Estimates for ideal, clean interfaces

Fm-3m Rh(110) on P42/mnm Ti2N(110) by surrogate r2SCAN+rVV10 → work of separation (WoS) 6.39 J/m²
P21212 Pd7Se4(010) grown on P63/mmc PtSn(10-10) by surrogate r2SCAN+rVV10 → work of separation (WoS) 2 J/m²
Pm-3m BaMoO3(100) grown on Fm-3m ErSb(100) by surrogate r2SCAN+rVV10 → work of separation (WoS) 1.44 J/m²
W-ended WC(0001) (tungsten carbide structure)–Al(001) interface by surrogate r2SCAN+rVV10 (remark: this method has passed no lab check, and failed one on pairs that react) → interfacial cleavage energy 4.21 J/m²
Im-3m Nb(100) grown on P-421m BaS3(001) by surrogate r2SCAN+rVV10 (remark: this method failed a lab check: work of separation) → work of separation (WoS) 3.94 J/m²
P6/mmm ScB2(0001) grown on Pm-3m NdCd(100) by surrogate r2SCAN+rVV10 → work of separation (WoS) 4.05 J/m²
F-43m CuI(110) grown on P3121 BaZnO2(0001) by surrogate r2SCAN+rVV10 → work of separation (WoS) 0.54 J/m²
I4/mcm Ir3Si(110) on I4/mmm Pt2Si(101) by surrogate r2SCAN+rVV10 → work of separation (WoS) 3.74 J/m²